Machine-learning estimates for materials that may not exist (not first-principles results)

ML-r²SCAN gives BaSrPbSi3O9 [P-1] a predicted bandgap energy of 4.76 eV.
ML-r²SCAN predicts that Cu$_2$O$_7$P$_7$Sc$_{12}$Te [P-43m, #215] has a K$_0$ of 116 GPa.
ML-r²SCAN+rVV10 predicts that Nb$_4$Ta$_4$Ti (101) [I4/mmm, #139] has a γ$_{surf}$ of 2.77 J m-2.
ML-r²SCAN predicts that (Sr,Eu)O$_x$-inserted amorphous SiO$_2$/HfO$_2$ (inserted cations: 75% Sr, 25% Eu) (remark: a learned potential made the glass; this method failed a lab check; the HfO2 is largely crystalline) has a Vth change of -1.008 V.
ML-r²SCAN predicts that an AuSb$_2$ contact on ZnO(0001) has an interfacial energy of 1.11 J m-2.
ML-r²SCAN predicts that AgSi$_2$Sr$_3$ (011) [Pnma, #62] has a γ$_{surf}$ of 0.60 J m-2.
ML-r²SCAN+U and PBEsol+U predicts that O$_8$Si$_2$Sr$_3$V [P-3m1, #164] has a static relative permittivity of 13.9.
ML-r²SCAN gives a TiRe contact on CdSe(10-10) an interfacial energy of 0.21 J m-2.
ML-HSE06 predicts that Cl$_2$Cu$_3$Mo$_2$O$_6$ [R3, #146] has an optical permittivity ε$_{opt}$ of 5.62.
ML-HSE06 predicts that the point defect $\mathrm{As_{S}}$ in As$_4$CdGa$_4$S [R3m, #160] (remark: further charges may be stable) has an acceptor ionization energy (0/1-) of 0.06 eV.
ML-r²SCAN gives Ni$_{0.72}$Co$_{0.21}$Nb$_{0.07}$ metallic glass (remark: a learned potential made the glass) a ΔE$_f$ of 0.06 eV atom⁻¹.
ML-r²SCAN+rVV10 gives Pmmn Cu$_3$Sn(100) deposited on P2/c ScNbO$_4$(110) (remark: this method failed a lab check) a W$_{sep}$ of 0.67 J m-2.